Approximate values from a learned model for materials that may not exist

ML-r2SCAN run on SrIrZnSn (R3m) finished: B/G = 2.3
ML-r2SCAN run on RuSeS (Pmn2_1, orthorhombic) finished: B/G = 1.5
ML-r2SCAN run on BaIBr (P4/nmm, tetragonal) finished: B/G = 2.1
ML-r2SCAN run on Sc3TeSe2 (Immm, orthorhombic) finished: B/G = 2.0
ML-r2SCAN run on ScMn4B8 (I4/mmm, tetragonal) finished: B/G = 1.20
ML-r2SCAN run on Sc6NbIn5 (Cmmm, orthorhombic) finished: B/G = 2.3
ML-r2SCAN run on Ti4MoPN2 (R3m) finished: B/G = 1.8
ML-r2SCAN run on YCu3Zn2 (Cmmm, orthorhombic) finished: B/G = 2.2
ML-r2SCAN run on Mg5GaAl2 (Cmcm, orthorhombic) finished: B/G = 2.2
ML-r2SCAN run on CaZn2Al (Cmcm, orthorhombic) finished: B/G = 1.5
ML-r2SCAN run on Ba6Mn3PtSe14 (P-62m, hexagonal) finished: B/G = 2.3
ML-r2SCAN run on NaTbGe2S6 (P-1, triclinic) finished: B/G = 1.8
ML-r2SCAN run on Sc2SiPb (Cmcm, orthorhombic) finished: B/G = 1.7
ML-r2SCAN run on BaRePtO6 (P312, trigonal) finished: B/G = 3.0
ML-r2SCAN run on ThSc2Co9 (R-3m, rhombohedral) finished: B/G = 5.0
ML-r2SCAN run on MgCa2F6 (I4/mmm) finished: B/G = 2.2
ML-r2SCAN run on ScTi2HgN (P4/mmm) finished: B/G = 1.6
ML-r2SCAN run on BaRh2P4 (Fddd, orthorhombic) finished: B/G = 2.1
ML-r2SCAN run on Ba2Ca8Mg5Ga5 (P4/mmm, tetragonal) finished: B/G = 1.5
ML-r2SCAN run on Er7Mg7TcPt3 (Cmcm, orthorhombic) finished: B/G = 2.2
ML-r2SCAN run on Ti4Au3O12 (Im-3, cubic) finished: B/G = 2.3
ML-r²SCAN+U run on Ni3Mn2Cr(PO4)6 (P1) finished: B/G = 2.6
ML-r²SCAN+rVV10 run on CsRbCa2As2 (I-4m2) finished: B/G = 2.1
ML-r2SCAN run on BaLa2Y3O3 (Pma2, orthorhombic) finished: B/G = 1.8
ML-r2SCAN run on Ti10Ag7 (P-31m, trigonal) finished: B/G = 2.7
ML-r²SCAN+rVV10 run on S11F18CdO10 (P-1, triclinic) finished: B/G = 2.3
ML-r²SCAN+rVV10 run on Mn6Se5 (Pnma, orthorhombic) finished: B/G = 2.0
ML-r²SCAN+U run on Mg6ZnCoO8 (P4/mmm, tetragonal) finished: B/G = 1.4
ML-r2SCAN run on V4W3Rh (P4/mmm, tetragonal) finished: B/G = 2.7
ML-r2SCAN run on Li2Te (Fm-3m) finished: B/G = 1.4
ML-r2SCAN run on MnLiSi2 (P2_1, monoclinic) finished: B/G = 1.23
ML-r2SCAN run on HfZn5FeNi3Pt8 (Cm, monoclinic) finished: B/G = 2.9